At the ML-HSE06 level, FeAgLiF6 (P-31c) shows a predicted band gap of 0.64 eV.
According to ML-HSE06, LaLiRb2Br6 (Fm-3m) has a predicted band gap of 5.35 eV.
According to ML-HSE06, YTa4SiC3S3 (P-3m1) has a predicted band gap of 0.00 eV.
According to ML-HSE06, PaMgU2Te4 (P2/m) has a predicted band gap of 0.00 eV.
At the ML-HSE06 level, Ga3SiSbAs2 (Pmn21) shows a predicted band gap of 0.98 eV.
According to ML-DD-r²SCANH with spin-orbit coupling, Rb3SbSe4 (R3c) has a predicted band gap of 3.36 eV.
At the ML-HSE06 level, Cu3Sb2P5S14 (C2/c) shows a predicted band gap of 2.34 eV.
According to ML-GW (G₀W₀@r²SCAN), C13H15FN2O2 (C2/c) has a predicted band gap of 5.78 eV.